Q: What does ML-DFT (r2SCAN) give for SrMn6GaCo5SbIr3 in #8?
A: The imaginary dielectric function ε2 (interband only) at 2 eV is 22.

Task: estimate the ML-DFT (r2SCAN) result for Ag2InTa2 in #164.
Answer: imaginary dielectric function ε2 (interband only) at 2 eV 23

Task: estimate the ML-r²SCAN+rVV10 result for CaRu2Bi2 in #229.
Answer: imaginary dielectric function ε2 (interband only) at 2 eV 16

Task: estimate the ML-DFT (r2SCAN) result for Zr6Pd16Ge7 in #225.
Answer: imaginary dielectric function ε2 (interband only) at 2 eV 21

Q: What does ML-DFT (r2SCAN) give for CaMg2GaRh3 in #8?
A: The imaginary dielectric function ε2 (interband only) at 2 eV is 17.

Task: estimate the ML-DFT (r2SCAN) result for Ba6Cu2Pt in #162.
Answer: imaginary dielectric function ε2 (interband only) at 2 eV 7

Task: estimate the ML-DFT (r2SCAN) result for ScPd2 in #186.
Answer: imaginary dielectric function ε2 (interband only) at 2 eV 19

Task: estimate the ML-DFT (r2SCAN) result for CaPt6Zn in #123.
Answer: imaginary dielectric function ε2 (interband only) at 2 eV 23

Task: estimate the ML-DFT (r2SCAN) result for Nb3Si6NiIr2 in Pm-3m.
Answer: imaginary dielectric function ε2 (interband only) at 2 eV 22

Task: estimate the ML-DFT (r2SCAN) result for Mg5AgGa4 in P4/mmm.
Answer: imaginary dielectric function ε2 (interband only) at 2 eV 6.1

Task: estimate the ML-DFT (r2SCAN) result for Li2AgHf in #216.
Answer: imaginary dielectric function ε2 (interband only) at 2 eV 10

Q: What does ML-DFT (r2SCAN) give for Mn24V4Fe5W in #139?
A: The imaginary dielectric function ε2 (interband only) at 2 eV is 24.

Q: What does ML-DFT (r2SCAN) give for Zr2TaNi in #123?
A: The imaginary dielectric function ε2 (interband only) at 2 eV is 22.

Task: estimate the ML-DFT (r2SCAN) result for La5Fe6 in #65.
Answer: imaginary dielectric function ε2 (interband only) at 2 eV 23

Task: estimate the ML-DFT (r2SCAN) result for MgHf2SnP4 in Fmm2.
Answer: imaginary dielectric function ε2 (interband only) at 2 eV 14

Task: estimate the ML-DFT (r2SCAN) result for LaYCuSn in F-43m.
Answer: imaginary dielectric function ε2 (interband only) at 2 eV 18